Estimated by a model fitted to DFT

Within ML-estimated r2SCAN+rVV10, AlInN₂(100) [wurtzite (11-20)] covered by copper scandium oxide (112̄0) is found to have an interface separation energy of 1.83 J m-2.